Output of a DFT surrogate for real and hypothetical materials (not simulated directly).

We ran ML-r2SCAN on Al$_{8}$HfSc$_{3}$ (R3m, #160) and found that its single-crystal elastic constant C12 is 43 GPa. We ran ML-r2SCAN+rVV10 on AgTaO(SO3)2 (Cmcm) and found that its single-crystal elastic constant C12 is 24 GPa. We ran ML-r2SCAN+rVV10 on CsYbTe2 (P63/mmc) and found that its single-crystal elastic constant C12 is 20 GPa. When Co$_{2}$Y$_{2}$Cl (P4/mbm, #127) is calculated with ML-r2SCAN+rVV10, the single-crystal elastic constant C12 is 54 GPa. We ran ML-r2SCAN on InCaSrBa (P4mm, #99) and found that its single-crystal elastic constant C12 is 9 GPa. When PdCrSc$_{2}$ (Fm-3m, #225) is calculated with ML-r2SCAN, the single-crystal elastic constant C12 is 70 GPa. We ran ML-r2SCAN on SRh (Pmma) and found that its single-crystal elastic constant C12 is 98 GPa. We ran ML-r2SCAN+rVV10 on NbZnSe$_{2}$ (I4mm, #107) and found that its single-crystal elastic constant C12 is 52 GPa. When Ga$_{2}$InY$_{6}$Ge$_{3}$ (R-3m, #166) is calculated with ML-r2SCAN, the single-crystal elastic constant C12 is 47 GPa. We ran ML-r2SCAN on Zn$_{9}$Mg$_{2}$Y (P6$_{3}$/mmc, #194) and found that its single-crystal elastic constant C12 is 56 GPa. We ran ML-r2SCAN on Pd$_{2}$CuTe$_{2}$ (C2/m, #12) and found that its single-crystal elastic constant C12 is 71 GPa. We ran ML-r2SCAN+rVV10 on Ni$_{4}$IrAu (P2/m, #10) and found that its single-crystal elastic constant C12 is 162 GPa. We ran ML-r2SCAN on beta-BiTaO$_{4}$ and found that its single-crystal elastic constant C12 is 63 GPa. We ran ML-r2SCAN on CaPt$_{2}$RhLu$_{4}$ (R-3m, #166) and found that its single-crystal elastic constant C12 is 68 GPa. When CuCsS$_{4}$ (P2$_{1}$2$_{1}$2$_{1}$, #19) is calculated with ML-r2SCAN+rVV10, the single-crystal elastic constant C12 is 14 GPa. We ran ML-r2SCAN on PdRh$_{4}$Cd$_{5}$ (Ibca, #73) and found that its single-crystal elastic constant C12 is 113 GPa. When Pd$_{7}$ZrGe$_{2}$ (I4/mmm, #139) is calculated with ML-r2SCAN, the single-crystal elastic constant C12 is 143 GPa. We ran ML-r2SCAN on Ru$_{3}$Nb$_{3}$Si$_{2}$ (R32, #155) and found that its single-crystal elastic constant C12 is 180 GPa. When Pt$_{2}$MnMo (P4/mmm, #123) is calculated with ML-r2SCAN, the single-crystal elastic constant C12 is 117 GPa. When Ir$_{4}$Mg$_{2}$Sc$_{2}$B (I4/mmm, #139) is calculated with ML-r2SCAN, the single-crystal elastic constant C12 is 113 GPa. We ran ML-r2SCAN on Y3Co2Ga (P4/mmm) and found that its single-crystal elastic constant C12 is 41 GPa. When MoScNi$_{2}$ (P4$_{1}$2$_{1}$2, #92) is calculated with ML-r2SCAN, the single-crystal elastic constant C12 is 134 GPa. When La2Ag25Sn7Rh2 (C2/m) is calculated with ML-r2SCAN, the single-crystal elastic constant C12 is 74 GPa. When AgY$_{2}$KGe$_{2}$O$_{8}$ (R3, #146) is calculated with ML-r2SCAN, the single-crystal elastic constant C12 is 81 GPa. We ran ML-r2SCAN+U on Rb2CaVF6 (P2/c) and found that its single-crystal elastic constant C12 is 36 GPa. When Ta$_{3}$ScC$_{2}$As$_{2}$ (P3m1, #156) is calculated with ML-r2SCAN, the single-crystal elastic constant C12 is 113 GPa. We ran ML-r2SCAN on Au$_{2}$La$_{4}$O$_{9}$ (Pbcn, #60) and found that its single-crystal elastic constant C12 is 84 GPa. When Ba2YAg2 (P4/mbm) is calculated with ML-r2SCAN, the single-crystal elastic constant C12 is 23 GPa. We ran ML-r2SCAN on BiCu$_{2}$Sc$_{5}$ (I4/mcm, #140) and found that its single-crystal elastic constant C12 is 45 GPa. When Mo$_{3}$Cr$_{3}$VTa (Immm, #71) is calculated with ML-r2SCAN, the single-crystal elastic constant C12 is 125 GPa. When ErKSiS$_{4}$ (P2$_{1}$2$_{1}$2$_{1}$, #19) is calculated with ML-r2SCAN+rVV10 and r2SCAN, the single-crystal elastic constant C12 is 17 GPa. We ran ML-r2SCAN on PtIrP (F-43m) and found that its single-crystal elastic constant C12 is 196 GPa.